At the ML-RPBE level, the (101) Ho1 Nb1 Pt1 surface (P4/nmm, #129) shows an E_ads(N) from RPBE of -2.11 eV.

At the ML-RPBE level, the (110) Bi1 O5 Ti2 surface (Pbam, #55) shows an E_ads(H) from RPBE of -0.11 eV.

At the ML-RPBE level, the (110) Nb1 O2 surface (I41/amd, #141) shows a DFT-RPBE CO adsorption energy of -0.62 eV.

According to ML-RPBE, the (01-18) Hf1 N2 Ta1 surface (R-3m, #166) has an E_ads(N) from RPBE of -0.29 eV.

At the ML-RPBE level, the (01-12) C7 Co2 Cr5 Mo6 surface (R-3m, #166) shows an E_ads(H) from RPBE of -0.57 eV.

At the ML-RPBE level, the (102) surface of Y2Rh5B4 (Fmmm) shows an E_ads(H) from RPBE of -0.76 eV.

At the ML-r2SCAN meta-GGA level, the (101) Ge2 Ni1 Sm1 surface (Pnma, #62) shows a N adsorption energy (r2SCAN) of -0.32 eV.

At the ML-r2SCAN meta-GGA level, the (001) Mo1 Y1 surface (P4/nmm, #129) shows an O adsorption energy (r2SCAN) of -3.06 eV.

According to ML-RPBE, the (20-23) Cu1 Pt3 Y2 surface (P63/mmc, #194) has an E_ads(Cl) from RPBE of -2.30 eV.

At the ML-RPBE level, the (10-10) Al3 As1 Ca1 Ru2 surface (P63/mmc, #194) shows an E_ads(N) from RPBE of -0.31 eV.

According to an ML model of the study of adsorption in HSE06 (starting from r2SCAN+rVV10's structures), the (110) surface of Sc3Te2O (Ima2) has an E_ads(O) from HSE06 of -2.67 eV.

At the ML-r2SCAN meta-GGA level, the (110) surface of ScIn2N3 (Pc) shows a N adsorption energy (r2SCAN) of 1.40 eV.

According to ML-BEEF-vdW, on RPBE's structures, the (22-1) surface of Nb2Cu2B (C2/c) has an E_ads of OH (BEEF-vdW) of -1.63 eV.

According to ML-r2SCAN meta-GGA, the (100) surface of YNi8Cu4 (I4/mmm) has a F adsorption energy (r2SCAN) of -1.74 eV.

At the ML model of the study of adsorption in HSE06+D4 (starting from r2SCAN's structures) level, the (010) Bi1 Ir2 Th1 surface (Cmcm, #63) shows a ΔE_ads of S (HSE06-D4) of -0.76 eV.

At the ML model of the study of adsorption in HSE06 (starting from r2SCAN+rVV10's structures) level, the (100) Ga2 Se4 Te1 surface (I4/m, #87) shows a HSE06 adsorption energy of CO of -0.17 eV.